Output of a DFT surrogate

Formula	Space group	System	Theory	Remark	Acceptor ionization energy (0/-1) [eV]
Zr3SiO8	I-42m	Al_Zr	ML-r2SCAN with HSE06 band edges	further charges may be stable	0.9
magnesium carbonate (MgCO3)	R-3c	V_O	ML-DD-RSH-CAM	further charges may be stable	8.5
C11H17NO	C2	H_N	ML-r2SCAN with HSE06 band edges	further charges may be stable	4.8
BaSiP2O8	C2/m	Mn_Si	ML-r2SCAN with HSE06 band edges	further charges may be stable	3.2
Sc3Cu3Bi4	I-43d	interstitial H	ML-r2SCAN with HSE06 band edges	further charges may be stable	0.4
cadmium germanium phosphide (CdGeP2)	I-42d	C_P	ML-r2SCAN with HSE06 band edges	further charges may be stable	0.0
hafnium disulphide (HfS2)	P-3m1	Al_Hf	ML-hybrid DFT (HSE06)	further charges may be stable	0.2
BaP3	C2/m	N_P	ML-DD-RSH-CAM	further charges may be stable	1.3
Nb2Ba4TeO12	R3m	N_O	ML-r2SCAN with HSE06 band edges	further charges may be stable	1.6
NbMg2LaN4	Pmn21	Co_Mg	ML-hybrid DFT (HSE06)	further charges may be stable	2.9
ZnMgSe2	I-42d	V_Zn	ML-hybrid DFT (HSE06)	further charges may be stable	1.1
BeCN2	P31m	V_N	ML-r2SCAN with HSE06 band edges	further charges may be stable	3.8
PbLi2SiO4	P3121	V_O	ML-r2SCAN with HSE06 band edges	further charges may be stable	4.3
Bi4Ge3O12	I-43d	Al on Ge's site	ML-r2SCAN with HSE06 band edges	further charges may be stable	0.8
Sr4CaO5	I4/m	N on O's site	ML-hybrid DFT (HSE06)	further charges may be stable	2.6
silicon diselenide (SiSe2)	P21/c	Si_Se	ML-r2SCAN+rVV10 with HSE06 band edges	further charges may be stable	2.2